Approximate values: calculated results with some random noise added.

Property: E(d = 4.6 Å) − E(nearest pair) for q = 0 (lowest found); system: the B_{Ge}-As_{Si} complex in zinc-blende SiGe (alloy in an ordered configuration); approximate DFT (r2SCAN) value: 0.13 eV.
We consider the Cl_{O}-Ca_{Ga} complex in β-gallium(III) oxide (C2/m, monoclinic), for which the approximate DFT (r2SCAN) E(d = 3.65 Å) − E(nearest pair) for q = 0 (lowest found) is about 0.0 eV.
The entry for the Zr_{Al}-Zn_{Al} complex in alpha-aluminum oxide records the approximate DFT (r2SCAN) E(d = 3.85 Å) − E(nearest pair) for q = 0 (lowest found) as about 0.27 eV.
Approximate DFT (r2SCAN) puts the E(d = 3.84 Å) − E(nearest pair) for q = -2 (lowest found) for the Y_{Hf}-N_{O} complex in monoclinic hafnia at -0.26 eV.
The E(d = 4.0 Å) − E(nearest pair) for q = +3 (lowest found) obtained with approximate DFT (r2SCAN) for the V_{O}-Ge_{Y} complex in cubic yttria is about 1.27 eV.
For the E(d = 3.55 Å) − E(nearest pair) for q = -1 (lowest found) of F on O's site next to Mg on Hf's site in HfZrO4 (Pc, an ordered alloy), approximate DFT (r2SCAN) yields about 0.37 eV.
The approximate DFT (r2SCAN) E(d = 4.57 Å) − E(nearest pair) for q = +3 (lowest found) for In on Zn's site next to a vacancy of O in wurtzite ZnO (P63mc) is about -0.6 eV.
Density functional theory with approximate DFT (r2SCAN) puts the E(d = 4.94 Å) − E(nearest pair) for q = -2 (lowest found) for K on Sn's site next to K on Sn's site in α-SnO (P4/nmm) at -0.06 eV.
What does approximate DFT (r2SCAN) give for the E(d = 3.23 Å) − E(nearest pair) for q = +3 (lowest found) of F on N's site next to Si on Ga's site in wurtzite GaN (P63mc)? about -0.58 eV.
Applied to B on Ge's site next to Bi on Ge's site in diamond-cubic Ge (Fd-3m), approximate DFT (r2SCAN) gives the E(d = 4.71 Å) − E(nearest pair) for q = 0 (lowest found) as 0.27 eV.
Approximate DFT (r2SCAN) | the Te_{Si}-Sb_{Si} complex in diamond cubic silicon | E(d = 3.85 Å) − E(nearest pair) for q = +3 (lowest found) | about -0.5 eV
At the approximate DFT (r2SCAN) level, the E(d = 4.56 Å) − E(nearest pair) for q = -1 (lowest found) for the Hf_{Zr}-Ga_{Zr} complex in monoclinic zirconium dioxide (P2₁/c, monoclinic) is 0.04 eV.
Based on approximate DFT (r2SCAN), the E(d = 4.71 Å) − E(nearest pair) for q = 0 (lowest found) for the V_{Ge}-V_{Ge} complex in germanium-I (remark: v_Ge–v_Ge(0) may not be converged) is estimated at about 1.44 eV.
Approximate DFT (r2SCAN) E(d = 4.6 Å) − E(nearest pair) for q = +2 (lowest found) for the P_{Si}-P_{Ge} complex in zinc-blende SiGe (alloy in an ordered configuration) (remark: P_Ge–P_Si(+2) can rearrange into a lower defect; P_Ge–P_Si can rearrange into a lower defect): about -0.86 eV.
The approximate DFT (r2SCAN) functional places the E(d = 3.57 Å) − E(nearest pair) for q = +3 (lowest found) for the V_{O}-Nb_{Hf} complex in baddeleyite-type hafnia at 0.11 eV.
Within the approximate DFT (r2SCAN) approximation, the E(d = 4.63 Å) − E(nearest pair) for q = -3 (lowest found) for the Ga_{Zr}-C_{O} complex in baddeleyite (zirconium dioxide) takes the value about 0.36 eV.
